Estimates from a network trained on simulations for known or invented materials

We ran ML-r2SCAN+rVV10 on I4/mmm In(101) on P63/mmc Tc(0001) (remark: this method failed a lab check) and found that its work of separation W_sep is 2.7 J/m^2.
When an α-Pt2Si(101)/rhombohedral Al2O3(0001) junction is calculated with ML-r2SCAN+rVV10 (remark: this method failed a lab check), the work of separation W_sep is 1.1 J/m^2.
We ran ML-r2SCAN+rVV10 on Pmc21 AlGaN2(100) [wurtzite (11-20)] on Pm-3m ThTe(110) (remark: this method failed a lab check) and found that its work of separation W_sep is 2.0 J/m^2.
When a monoclinic HfTe3(001)/cubic BaS(100) junction is calculated with ML-r2SCAN+rVV10 (remark: this method failed a lab check), the work of separation W_sep is 0.4 J/m^2.
When P-3m1 SnS2(0001) on Fm-3m BaO(100) is calculated with ML-r2SCAN+rVV10 (remark: this method failed a lab check), the work of separation W_sep is 0.4 J/m^2.
We ran ML-r2SCAN+rVV10 on a cubic BeSe(111)A/hexagonal Si3N4(10-10) junction, fit 2 (remark: this method failed a lab check) and found that its work of separation W_sep is 1.9 J/m^2.
When Pm-3n Nb3Au(111) on F-43m GaN(110) is calculated with ML-r2SCAN+rVV10 (remark: this method failed a lab check), the work of separation W_sep is 3.3 J/m^2.
When a rhombohedral PdCoO2(0001)/zircon-type HfSiO4(100) junction is calculated with ML-r2SCAN+rVV10 (remark: this method failed a lab check), the work of separation W_sep is 1.9 J/m^2.
When a MoSi2-type TaNi2(001)/bcc W(110) junction, fit 2 is calculated with ML-r2SCAN+rVV10 (remark: this method failed a lab check), the work of separation W_sep is 5.6 J/m^2.
We ran ML-r2SCAN+rVV10 on a pyrite-type PtAs2(110)/rock-salt KI(110) junction (remark: this method failed a lab check) and found that its work of separation W_sep is 0.4 J/m^2.
We ran ML-r2SCAN+rVV10 on a monoclinic Pt3Si(11-1)/tetragonal W5Si3(101) junction, fit 2 (remark: this method failed a lab check) and found that its work of separation W_sep is 4.4 J/m^2.
When F-43m GaN(110) on R-3m KLaS2(0001), fit 3 is calculated with ML-r2SCAN+rVV10 (remark: this method failed a lab check), the work of separation W_sep is 0.3 J/m^2.
We ran ML-r2SCAN+rVV10 on P63/mmc MoSe2(0001) on F-43m ZnTe(100) (remark: this method failed a lab check) and found that its work of separation W_sep is 0.3 J/m^2.
When a monoclinic LaNbO4(22-1)/orthorhombic BaPdS2(010) junction is calculated with ML-r2SCAN+rVV10 (remark: this method failed a lab check), the work of separation W_sep is 0.8 J/m^2.
We ran ML-r2SCAN+rVV10 on a tetragonal MoSi2(001)/cubic V3Si(100) junction (remark: this method failed a lab check) and found that its work of separation W_sep is 4.5 J/m^2.
We ran ML-r2SCAN+rVV10 on a hexagonal MgB2(0001)/monoclinic PbTi3O7(001) junction (remark: this method failed a lab check) and found that its work of separation W_sep is 2.0 J/m^2.